These calculated values have been blurred a little, so none is exact

{"compound": "m-HfO2", "system": "La on the Hf site next to a Li_i interstitial", "method": "approximate HSE06", "(+1/0) level measured from the valence band maximum [eV]": 0.99}